# Machine-learning estimates for possibly hypothetical materials (not first-principles results)

Ti5Al2C3 (0001)/GaAs (110) by ML-r2SCAN+rVV10 with HSE06 band edges (remark: this method failed a lab check) → n-SBH 0.46 eV
Zn4NiIr3Au8 (#99) by ML-r2SCAN → enthalpy of formation -0.08 eV per atom
a-Si0.38La0.23Nb0.21Y0.18O1.9 by ML-r2SCAN with HSE06's shift (remark: a learned potential made the glass; this method failed a lab check) → predicted Tauc band gap 4.78 eV
BaAg2SnS4 (P3121), S vacancy by ML-r2SCAN with HSE06 band edges (remark: further charges may be stable) → trap level Et − Ev (0/+) 0.28 eV
amorphous Sr39Ti36Pb25 oxide by ML-r2SCAN+rVV10 (remark: a learned potential made the glass) → Young modulus 53 GPa
hexagonal NbN (10-10)/Ge (100) stack, lattice match 2 by ML-r2SCAN+rVV10 (remark: this method failed a lab check) → interfacial work of separation 1.24 J m⁻²
MgCdSi2P4 (#82), Al_Si center by an ML model of the study of a defect (r2SCAN, against HSE06's band edges, with one trapped carrier's self-interaction removed) (remark: further charges may be stable) → defect formation energy at mid-gap under the most favorable growth conditions 0.56 eV
BaSrMg6Ga4 (#38), (010) surface by ML-BEEF-vdW, on RPBE's structures → CO adsorption energy (BEEF-vdW) -0.80 eV
BaGdAlInGa4Ru2 (#38) by ML-PBEsol → predicted band gap 0.00 eV
CsCdHfF7 (#63) by ML-r2SCAN → ε(0) 8.2
Li2ZrF6 (10-11)/CaSnF6 (01-12) stack by ML-r2SCAN+rVV10 (remark: this method failed a lab check) → interfacial work of separation 0.73 J m⁻²
Al (#225), Ga in dilute solid solution by ML-r2SCAN → solution enthalpy referenced to the pure solute element 0.30 eV